formula  symmetry  case  functional  remark  result
ThSe₃ (2L)  -  -  ML-r2SCAN+rVV10  this method failed a lab check  work of separation 0.277 J/m²
Ni host with Sr solute at T = 900 K  -  -  ML-r²SCAN  -  free energy of segregation to grain boundaries -2.15 eV
amorphous In83W10Sn7 oxide  -  -  ML-r2SCAN+rVV10  a learned potential made the glass  density 6.94 g/cm³
film of Bi₂O₂Se(101) on Cu₂O(110)  -  -  ML-r2SCAN+rVV10 with HSE06 band edges  -  valence offset (film less substrate) -0.53 eV
Hf1 O5 Sc2  No. 12  (100) slab  ML-r²SCAN  -  surface energy 0.89 J/m²
magnesium silicon arsenide (MgSiAs₂)  No. 122  (102) slab  ML-r²SCAN  -  adsorption energy of OOH by r2SCAN 2.49 eV
Ga5 Sb3 Se3  No. 25  calculated at 300 K  ML-r2SCAN+rVV10  -  isotopically pure lattice thermal conductivity 6.6 W/(m K)
amorphous SiO2/HfO2 with an oxide layer of 75% Dy and 25% Li  -  -  ML-r²SCAN  a learned potential made the glass; this method failed a lab check; the HfO2 is largely crystalline  threshold shift -0.568 V
Au2 Cd9 K1 Li3 Pd3  No. 59  -  ML-r²SCAN  -  shear modulus 16.8 GPa
Co1 La6 N3 Ni1 Pt1  No. 123  -  ML-r²SCAN  -  formation energy -0.96 eV per atom
Ir(111) coating on BeO(11−20)  -  -  ML-r2SCAN+rVV10 with HSE06 band edges  -  electron barrier 5.76 eV
tetragonal MoO₂(100) contact on MgCN₂(01-12)  -  -  ML-r2SCAN+rVV10 with HSE06 band edges  this method failed a lab check  electron barrier 3.84 eV
Sc2Si2O7  C2/m  As on Si's site  ML-HSE  further charges may be stable  transition level above valence band (0/-1) 4.12 eV
Sr2(CO3)Cl2  Pbca  -  ML-HSE  -  estimated band gap 6.79 eV
Ba1 H2 Mg1 O6  No. 2  -  ML-r2SCAN+U  -  electron effective mass 3.3 electron masses
Ag7 Au1 Co1 Mg3 Mn1  No. 8  -  ML-r²SCAN  -  plasma frequency 5.01 eV
MnNb deposited on amorphous ZrO₂, with 4.5 interfacial O atoms per nm²  -  -  ML-r²SCAN  a learned potential made the glass; this method failed a lab check  effective work function 4.04 eV
R-3m B6As(10-11) on Fm-3m CaF2(110)  -  -  ML-r2SCAN+rVV10 with HSE06 band edges  -  valence offset (film less substrate) 2.53 eV
Au₃Ti deposited on amorphous HfO₂, with 4.5 interfacial O atoms per nm²  -  -  ML-r²SCAN  a learned potential made the glass; this method failed a lab check  effective work function 4.67 eV
Pt(111) contact on BeO₂H₂(101)  -  -  ML-r2SCAN+rVV10 with HSE06 band edges  this method failed a lab check  electron barrier 3.53 eV
CoMnIn2O6  P21/m  (100) surface  ML-r²SCAN  -  surface energy 1.12 J/m²
Mo₃N deposited on amorphous HfO₂  -  -  ML-r²SCAN  a learned potential made the glass  unrelaxed work of separation 2.51 J/m²
Ca2 Ge3 O8  No. 12  -  ML-r2SCAN, without spin-orbit coupling, over all directions  -  electron effective mass 0.40 electron masses
Cd11 Hg2 Se16 Sr1 Zn2  No. 2  temperature: 300  ML-r2SCAN+rVV10  -  mean lattice thermal conductivity with one isotope of each element at 300 K by the Boltzmann equation in r2SCAN 0.67 W/(m K)